Estimates from a network trained on simulations for materials that may not exist (not simulated directly).

- Nd4Ti4V2PoO18 (P-1): ML-HSE06, on the structure from r²SCAN ε_∞ (HSE06) 5.97
- triclinic BiNbMnMgO6 (P-1, triclinic): ML-r²SCAN+U and HSE06 electronic contribution to the dielectric constant 4.60
- Rb2PdSe2 (Immm): ML-hybrid DFT (HSE06) electronic contribution to the dielectric constant 5.32
- monoclinic Ca2MgTi3O9 (Cc, monoclinic): ML-DFT (r2SCAN) high-frequency dielectric constant ε_∞ (r2SCAN) 4.97